Surrogate-model predictions

We ran ML-r²SCAN+rVV10 on monoclinic MoO₂(100) on a tetragonal ZnF₂(101) substrate (remark: this method failed a lab check: work of separation) and found that its work of separation is 2.6 J m-2.
We ran ML-r²SCAN+rVV10 on Fm-3m Cu(110) on P3121 AlPO4(10-10) (remark: this method failed a lab check: work of separation) and found that its work of separation is 0.7 J m-2.
When Fm-3m PtSn2(110) on F-43m CuCl(110) is calculated with ML-r²SCAN+rVV10 (remark: this method failed a lab check: work of separation), the work of separation is 0.7 J m-2.
We ran ML-r²SCAN+rVV10 on I4/mcm Hf2Si(001) on P21/m Ta2Se3(10-1) and found that its work of separation is 2.2 J m-2.